Values estimated by a neural network for known or invented materials

ML-r²SCAN+rVV10 predicts that BaTe(100) on Ge(111), fit 2 (remark: this method failed a lab check) has a work of separation per unit area of 0.77 J/m².

ML-r²SCAN+rVV10 gives P4/mmm MnIr(110) on I41/a CaZnF4(001) (remark: this method failed a lab check) a work of separation per unit area of 1.05 J/m².